Formula  Space group  System  Method  Remark  Result
Ir(110)–single-layer MoSSe (Se side down) interface  -  -  ML-r²SCAN+rVV10  -  Wad (unrelaxed) 1.68 J/m²
non-crystalline Sb42Se37Ge12Te9  -  -  ML-HSE06  a learned potential made the glass  predicted bandgap energy with band tails omitted 1.47 eV
C2 F3 N4 Na1 Pr2  C2/c, monoclinic  -  ML-HSE06  -  ion-clamped dielectric constant 3.30
Ca2 La1 Mo1 O6  P21/c, monoclinic  -  ML-r²SCAN+U  -  hole eff. mass 5.6 m_e
F12 Mn6 N2 O4 Sr1  P2/m, monoclinic  -  ML-r²SCAN+U+rVV10  -  hole eff. mass 9.4 m_e
SiGe (Ge content 75%)/In0.125Ga0.875As0.8125P0.1875 heterojunction, pseudomorphic on GaP(001)  -  -  ML-HSE06+SOC  this method failed a lab check  Ev(first layer) - Ev(second layer) 0.39 eV
Mo  Im-3m  dilute Sn solute  ML-r2SCAN  -  impurity solution energy relative to its pure element 0.58 eV
Co3 Mg4 Ni1 Pd1(010) surface  Cmmm, orthorhombic  -  ML-r2SCAN  -  electron work function 3.85 eV
Zn/4H-SiC(000-1) stack  -  -  ML-r2SCAN  -  interface energy per unit area 1.64 J/m²
Ge5 La2 Lu3 Nb5 O30  P-1, triclinic  -  ML-r2SCAN  -  average electron effective mass 4.3 m_e
C1 Ga2 Sc3 Sn4 W2(120) surface  Pm, monoclinic  -  ML-r2SCAN  -  specific surface energy 1.17 J/m²
Fe(110)/Ti2N(101) (anti-rutile structure) stack  -  -  ML-r²SCAN+rVV10  this method failed a lab check  separation work 3.45 J/m²
RuAl(110)/ZnGa2O4(001) (spinel structure) stack  -  -  ML-r²SCAN+rVV10  this method failed a lab check  separation work 1.44 J/m²
Rh(100)–single-layer PtTe2 interface  -  -  ML-r²SCAN+rVV10  -  Wad (unrelaxed) 2.18 J/m²
Ag2 Pb1 S3(113) surface  P4/mmm, tetragonal  -  ML-r2SCAN  -  electron work function 4.99 eV
ordered LaTa0.5Nb0.5ON2  Fmm2, orthorhombic  -  ML-HSE06  -  predicted energy band gap 1.73 eV
non-crystalline Te61Al21Ge18  -  -  ML-r²SCAN+D3  a learned potential made the glass  per-atom formation energy -0.15 eV/atom
Fe5 Ni6 Si1  P-4m2, tetragonal  -  ML-r2SCAN  -  enthalpy of formation -0.17 eV/atom
Cu2 Mg1 Se5 Y2(20-1) surface  C2, monoclinic  -  ML-r2SCAN  -  specific surface energy 0.44 J/m²
AuSn4(110)/SiO2(001) (I-42d) junction  -  -  ML-r²SCAN+rVV10  this method failed a lab check  ideal work of separation (W_sep) 1.24 J/m²
Hf2 Mg3 O9 Zr1  P-3m1, trigonal  -  ML-r2SCAN  without LO-TO splitting  highest optical phonon frequency at Γ 792 cm-1
Ir2P(110)/KErS2(10-14) contact  -  -  ML-r²SCAN+rVV10 with HSE06 band edges  this method failed a lab check; 4f levels left out  electron injection barrier 1.24 eV
ZnAl2O4  Imma  (110) surface  an ML model of the study of adsorption in HSE06+D4 (starting from r²SCAN's structures)  -  E_ads of OH (HSE06+D4) 1.16 eV
FeMo3S4  P-1  -  ML-r2SCAN  -  r2SCAN electronic dielectric constant 18.1
C3 Mn2 Ta1 Ti1  P-6, hexagonal  -  ML-r2SCAN  -  predicted energy band gap 0.00 eV
Au1 Cs1(110) surface  Pm-3m, cubic  from the bulk band edges  ML-HSE06  -  E_vac − E_VBM 3.52 eV
Zr2Ni4Cu3  C2/m  -  ML-r2SCAN  -  predicted energy band gap 0.00 eV
As2 Ge4 Te7(0001) surface  R-3m, rhombohedral  -  ML-r²SCAN+rVV10  -  E_vac − E_VBM 4.55 eV
Ge/Si0.625Ge0.25Sn0.125 heterojunction, pseudomorphic on Ge(110)  -  -  ML-HSE06+SOC  this method failed a lab check  Ev(first layer) - Ev(second layer) 0.30 eV
Ag1 Ga1 O4  P-1, triclinic  -  ML-r²SCAN+U  -  bulk modulus K 131 GPa
Os in Ta at 450 K  -  -  ML-r2SCAN  -  GB segregation free energy -0.40 eV
C  P63/mmc  dilute Ru solute  ML-r²SCAN+rVV10  -  impurity solution energy relative to its pure element 5.32 eV